ML estimates for known or invented materials:

KCuTlF6 (space group P21/c), at 300 K by ML-r2SCAN meta-GGA → lattice contribution to thermal conductivity in the isotopically pure limit 0.9 W/mK
tetragonal Ba6Nb5As5N2O28 (space group P4bm) by ML-r2SCAN meta-GGA → isotopically pure average lattice thermal conductivity at room temperature (r2SCAN, BTE) 1.2 W/mK
cubic MnFeCl4 (space group P-43m), at a temperature of 300 K by ML-r2SCAN+U → lattice contribution to thermal conductivity in the isotopically pure limit 1.5 W/mK
stannite CZTS by ML-r2SCAN meta-GGA → isotopically pure average lattice thermal conductivity at room temperature (r2SCAN, BTE) 10 W/mK
tetragonal La3Y9At4O16 (space group P4/mmm), temperature: 300 by ML-r2SCAN meta-GGA → isotopically pure average lattice thermal conductivity at room temperature (r2SCAN, BTE) 4 W/mK
trigonal SiB5CP5 (space group P3m1), at a temperature of 300 K by ML-r2SCAN meta-GGA → lattice contribution to thermal conductivity in the isotopically pure limit 262 W/mK
Ca2LaAuF8 (space group Cmm2), at 300 K by ML-r2SCAN meta-GGA → lattice contribution to thermal conductivity in the isotopically pure limit 1.7 W/mK
orthorhombic SrYAgS2Se (space group Cmcm), at a temperature of 300 K by ML-r2SCAN+rVV10 → lattice contribution to thermal conductivity in the isotopically pure limit 1.8 W/mK
Ca5Ga2P6 (space group Pbam), at 300 K by ML-r2SCAN meta-GGA → lattice contribution to thermal conductivity in the isotopically pure limit 4 W/mK
triclinic Y2S6O21 (space group P-1), at a temperature of 300 K by ML-r2SCAN meta-GGA → lattice contribution to thermal conductivity in the isotopically pure limit 0.8 W/mK
orthorhombic NaLuCd6S8 (space group Immm) by ML-r2SCAN meta-GGA → isotopically pure average lattice thermal conductivity at room temperature (r2SCAN, BTE) 2.0 W/mK
trigonal Na2Zn2Al7P9 (space group P3m1), temperature: 300 by ML-r2SCAN+rVV10 → isotopically pure average lattice thermal conductivity at room temperature (r2SCAN, BTE) 7 W/mK
HfMg2ZrTa2Nb2O16 (space group Cm), temperature: 300 by ML-r2SCAN meta-GGA → isotopically pure average lattice thermal conductivity at room temperature (r2SCAN, BTE) 3.2 W/mK
monoclinic Cs3InSiSb2Se8 (space group P21/m), at a temperature of 300 K by ML-r2SCAN+rVV10 → lattice contribution to thermal conductivity in the isotopically pure limit 0.4 W/mK
AlZnInSe2S2 (space group I-4) by ML-r2SCAN+rVV10 → isotopically pure average lattice thermal conductivity at room temperature (r2SCAN, BTE) 8 W/mK
InSi4C4N (space group R3m), temperature: 300 by ML-r2SCAN meta-GGA → isotopically pure average lattice thermal conductivity at room temperature (r2SCAN, BTE) 147 W/mK
tetragonal LiAgAt2 (space group P-421m), at a temperature of 300 K by ML-r2SCAN meta-GGA → lattice contribution to thermal conductivity in the isotopically pure limit 0.4 W/mK
tetragonal CaZr(AsO4)(PO4) (space group I-4m2), at a temperature of 300 K by ML-r2SCAN meta-GGA → lattice contribution to thermal conductivity in the isotopically pure limit 7 W/mK
Cs4Li2WNiAs4 (space group I222), temperature: 300 by ML-r2SCAN meta-GGA → isotopically pure average lattice thermal conductivity at room temperature (r2SCAN, BTE) 0.9 W/mK
monoclinic Bi2MgO4 (space group C2/m), temperature: 300 by ML-r2SCAN meta-GGA → isotopically pure average lattice thermal conductivity at room temperature (r2SCAN, BTE) 4 W/mK
cubic hafnium pyrovanadate (space group Pa-3), at a temperature of 300 K by ML-r2SCAN+U → lattice contribution to thermal conductivity in the isotopically pure limit 1.4 W/mK
CoHfAsO6 (space group P21/c), at 300 K by ML-r2SCAN+U → lattice contribution to thermal conductivity in the isotopically pure limit 7 W/mK
triclinic SrBi6O4(VO4)4 (space group P-1), at a temperature of 300 K by ML-r2SCAN meta-GGA → lattice contribution to thermal conductivity in the isotopically pure limit 1.0 W/mK
MgCdMnO4 (space group P1), at 300 K by ML-r2SCAN+U → lattice contribution to thermal conductivity in the isotopically pure limit 8 W/mK